Approximate values from a learned model for possibly hypothetical materials (not simulated directly).

Formula, Symmetry, Theory, Remark, R2SCAN gap without the coupling [eV]
C₅H₄KNO₃S, P-1, ML-r2SCAN, -, 2.94
Na2LiBr3, Immm, ML-r2SCAN, -, 5.21
C₇H₈O₉PbS, P-1, ML-r2SCAN, -, 3.27
K2Cu2GeBr6, C2/m, ML-r2SCAN, -, 1.97
Tl₃Sc₂AsSe₆, C2/m, ML-r2SCAN, -, 0.49
Na₄CuAgP₂, C2/m, ML-r2SCAN, -, 0.90
Fr₆Cs₄K₃Lu₃Hg₂Cl₂₆, P3m1, ML-r2SCAN, -, 3.14
Sr2Al4As3Ir3Se11, P3m1, ML-r2SCAN, -, 0.99
CsAtBr₂, C2/m, ML-r2SCAN, -, 2.12
Li₂SnCl₆, P-3, ML-r2SCAN, -, 3.33
C₁₃H₂₁IO₃, P2₁, ML-r2SCAN, -, 4.29
Dy₄Sc₆V₃As₂O₂₅, P2/m, ML-r2SCAN, 4f levels left out, 0.76
NaCaMgSi2O6F, P212121, ML-r2SCAN, -, 5.86
Ag₃NbSe₂S₂, Cmm2, ML-r2SCAN, -, 1.66
BaMgH₄, I4₁/amd, ML-r2SCAN, -, 2.89
K₅BaSbO₆, P-31c, ML-r2SCAN, -, 2.21
Se₃H₆P₂O₄, P2₁/c, ML-r2SCAN, -, 3.65
Cs₂Na₃InO₄, Pnnm, ML-r2SCAN, -, 2.84
La₄ZrTiS₄N₄, P-1, ML-r2SCAN, -, 1.54
BaPt4Fe6, C2/c, ML-r2SCAN, -, 0.32
Y₂SnS₅, P2₁/c, ML-r2SCAN, -, 1.44
Hf₂O(TaO₄)₂, C2/m, ML-r2SCAN, -, 3.60
Cu₃AlTe₂I₂, P-4m2, ML-r2SCAN, -, 1.37
Cs₄Rb₃KH₈, R-3m, ML-r2SCAN, -, 2.78
K₂CuTiS₄, Fddd, ML-r2SCAN, -, 0.54
Ba4Fe6O13, I-43m, ML-r2SCAN, -, 2.23
Fr₂SeBr₄Cl₂, I4/mmm, ML-r2SCAN, -, 2.08
Zr₂TiPd₄Sb₄, I-42m, ML-r2SCAN, -, 0.70
C₅H₄NO₃PSn, P2₁/c, ML-r2SCAN, -, 3.01
CaSrAuSb, F-43m, ML-r2SCAN, -, 0.51
LuAlSe3, Cm, ML-r2SCAN, -, 1.87
Ni3W2O9, P21/m, ML-r2SCAN, -, 2.30